Estimated by a model fitted to DFT

Formula & Theory & Remark & Result \\
\hline
cubic ZnSe(110)/rhombohedral NaLuS$_2$(0001) interface & ML-r2SCAN+rVV10 & - & separation work 0.2 J m⁻² \\
I41/amd Mo2N(100) on Pnma ZrPtGe(001) & ML-r2SCAN+rVV10 & - & separation work 3.4 J m⁻² \\
cubic ThN(100)/grossite CaAl$_4$O$_7$(110) interface & ML-r2SCAN+rVV10 & this method failed a lab check: work of separation & separation work 2.2 J m⁻² \\
trigonal Se(10-10)/orthorhombic Ba$_2$ZnBi$_2$(010) interface & ML-r2SCAN+rVV10 & - & separation work 0.7 J m⁻² \\
Li(110) on Sr-terminated orthorhombic perovskite-type SrSnO$_3$(010) & ML-r2SCAN+rVV10 & this method failed a lab check: a work of adhesion's change between two substrates & ideal work of separation (W$_{sep}$) 1.1 J m⁻² \\
A15 Nb$_3$Au(100)/cubic Laves phase YNi$_2$(100) interface & ML-r2SCAN+rVV10 & - & separation work 4.2 J m⁻² \\
monoclinic Ti$_8$Se$_3$(001)/α-Al(100) interface & ML-r2SCAN+rVV10 & - & separation work 2.6 J m⁻² \\
cubic Ir$_3$Ge$_7$(100)/NaCl-type ThSe(100) interface & ML-r2SCAN+rVV10 & - & separation work 1.9 J m⁻² \\
Al(001) on TiO2-terminated cubic perovskite-type SrTiO$_3$(001) & ML-r2SCAN+rVV10 & this method failed a lab check: a work of adhesion's change between two substrates & ideal work of separation (W$_{sep}$) 1.2 J m⁻² \\
cubic Laves phase YPt$_2$(100)/TaN(10-11) (P-6m2) interface & ML-r2SCAN+rVV10 & - & separation work 3.6 J m⁻² \\
tetragonal BaO$_2$(001)/orthorhombic MoO$_3$(100) interface & ML-r2SCAN+rVV10 & - & separation work 0.5 J m⁻² \\
orthorhombic BaCu$_2$S$_2$(100)/orthorhombic Au$_2$O$_3$(010) interface & ML-r2SCAN+rVV10 & - & separation work 2.6 J m⁻² \\
cubic PbTe(110)/half-Heusler ThNiSn(110) interface & ML-r2SCAN+rVV10 & - & separation work 1.9 J m⁻² \\
tetragonal TaO$_2$(110)/tetragonal TiAl$_3$(112) interface & ML-r2SCAN+rVV10 & - & separation work 1.9 J m⁻² \\
P63/mmc SrAgP(0001) on Pmn21 Cu2CdSiSe4(010) & ML-r2SCAN+rVV10 & - & separation work 0.7 J m⁻² \\
cubic CoSi(110)/face-centered cubic Ni(100) interface & ML-r2SCAN+rVV10 & - & separation work 4.2 J m⁻² \\
orthorhombic MoGe$_2$(001)/hexagonal Hf$_2$S(10-12) interface & ML-r2SCAN+rVV10 & - & separation work 4 J m⁻² \\
orthorhombic WP$_2$(010)/cubic TaC(100) interface & ML-r2SCAN+rVV10 & - & separation work 1.5 J m⁻² \\
cubic AuZn(100)/cubic MnS(100) interface & ML-r2SCAN+rVV10 & this method failed a lab check: work of separation & separation work 1.1 J m⁻² \\
F-43m GaP(110) on I41/a BaAu2O4(112) & ML-r2SCAN+rVV10 & - & separation work 2.4 J m⁻² \\
hexagonal ZrB$_2$(0001)/orthorhombic Cu$_3$Sn(100) interface & ML-r2SCAN+rVV10 & - & separation work 3.5 J m⁻² \\
orthorhombic IrGe(001)/CrB-type NiB(110) interface & ML-r2SCAN+rVV10 & - & separation work 3 J m⁻² \\
hexagonal TaS$_2$(0001)/rhombohedral Sb$_2$Te$_3$(0001) interface & ML-r2SCAN+rVV10 & this method failed a lab check: work of separation & separation work 0.3 J m⁻² \\
AlB2-type ThNi$_2$(10-10)/monoclinic AlNbO$_4$(001) interface & ML-r2SCAN+rVV10 & this method failed a lab check: work of separation & separation work 1.6 J m⁻² \\
P4/nmm ZrS(001) on I4/mmm Y2BiO2(001) & ML-r2SCAN+rVV10 & - & separation work 1.6 J m⁻² \\
tetragonal Ta$_5$Si$_3$(101)/cubic BeSe(110) interface & ML-r2SCAN+rVV10 & this method failed a lab check: work of separation & separation work 1.3 J m⁻² \\
rhombohedral KYS$_2$(10-11)/rhombohedral Ge$_4$As$_2$Te$_7$(0001) interface & ML-r2SCAN+rVV10 & - & separation work 0.2 J m⁻² \\
monoclinic Nb$_2$Se(100)/D0a Cu$_3$Al(100) interface & ML-r2SCAN+rVV10 & - & separation work 2.2 J m⁻² \\
antiperovskite Ti$_3$AlC(100)/tetragonal Ba$_4$As$_2$O(001) interface & ML-r2SCAN+rVV10 & this method failed a lab check: work of separation & separation work 1.2 J m⁻² \\
L21 Co$_2$FeGa(111)/hexagonal InN(10-10) interface & ML-r2SCAN+rVV10 & this method failed a lab check: work of separation & separation work 3 J m⁻² \\
P6/mmm YbSi2(10-11) on Fm-3m NaBr(100) & ML-r2SCAN+rVV10 & this method failed a lab check: work of separation & separation work 0.3 J m⁻² \\
Fd-3m ZnGa2O4(100) on Cmcm Sr2Ta2O7(010) & ML-r2SCAN+rVV10 & - & separation work 0.9 J m⁻² \\